Estimates, from a fitted model

Columns: ML-estimated Knoop hardness [GPa]; ML-estimated coefficient of linear thermal expansion [×10⁻⁶ K⁻¹]; ML-estimated mean atomic volume [Å³]; ML-estimated Debye temperature [kelvins]; ML-estimated thermal conductivity κ [W/(m K)]
TaNbMnMoW | 7.0, 6.9, 15.90, 330, 30.9
Ti₃IrC | 10.7, 7.8, 13.65, 445, 17.0
K5Al3F14 (P4/mnc) | 1.18, 26.5, 14.48, 360, 2.70
Sr₃Mo₂O₉ | 4.25, 12.2, 14.13, 347, 2.05
tetragonal Tl₄PbSb₃ (I4/mcm, no. 140) | 1.16, 21.7, 29.4, 117, 7.1
WSn₂ | 4.08, 11.2, 20.4, 297, 14.3
N0.96Rh0.04 | 0.88, 28.5, 17.37, 149, 2.23
Al₁.₉Ga₀.₁O₃ | 19.4, 6.5, 8.74, 960, 13.5